Crystal  Symmetry  Method  Formation energy per atom including spin-orbit coupling [eV/atom]
Ba2Pd3Sn4Al  P-4m2  ML-r2SCAN  -0.7